{"formula": "tetragonal Bi2Ni4Ti3Se2", "sg": "I-42m, tetragonal", "xc": "ML-r²SCAN", "reflectance below the gap": 0.41}